Estimates, from a fitted model

Each compound, then its ML-estimated nanoindentation hardness [GPa]
Cu2LuS2Se: 2.22
CMo: 23.0
FeHoO4: 9.5
Cu1.47Pd0.53: 2.68
Sb0.05P0.95: 4.00
Ru3Si: 8.1
Pr0.95Dy0.05As: 4.50
In2SSe (P63/mmc): 1.65
Ge6Sr: 3.24
O14Si2Sr3TaY3: 7.5
Zr2SAl: 4.48
Zr0.1Ti0.9B2: 26.0
Ce0.01Pr0.99Rh3C: 4.03
Ge2O7Pr2: 7.2
AlMnSn: 3.35
Pb0.5Cd0.5Te: 0.92